Surrogate-model predictions

1. Pm-3m TmMg(110) on Fd-3m C(110): ML-predicted r2SCAN+rVV10 (remark: this method failed a lab check: work of separation) work per unit area to separate the interface into two free surfaces 4.07 J m⁻²